Machine-learning estimates, not calculations

Calculations on P on the O site paired with a Be interstitial in o-HfO2 (Pca21) with ML-HSE06 yield a reaction energy gain for P_O(-1) + Be_i(-2) → P_O–Be_i(-3) of 0.3 eV. Calculations on the Fe_Al-Mn_Al complex in corundum (Al2O3) with ML-estimated HSE06 (remark: shallow levels aren't counted) yield a E(+1/0) − E_VBM of 2.15 eV.